Surrogate-model predictions

Crystal  Space group  System  Theory  Migration barrier [eV]
SiC  P63mc  0 state of vacancy-mediated Cr_Si (V_Si partner), 4H  ML-HSE06  5.99